Task: estimate the ML-PBEsol result for ZrTe2(110) in I4/mcm.
Answer: workfunction 5.0 eV

Q: What does ML-r2SCAN give for the (110) surface of CaPt4In in F-43m?
A: The surface energy σ is 1.3 J/m2.

Task: estimate the ML-r2SCAN result for Zr5CBi3(10-10) in P63/mcm.
Answer: workfunction 4.0 eV

Q: What does ML-r²SCAN with HSE06 band edges give for a F atom occupying an O lattice site (F_{O}) in LuTaO4 in C2/c (remark: further charges may be stable)?
A: The charge-state transition level (0/+1) referenced to the VBM is 4.5 eV.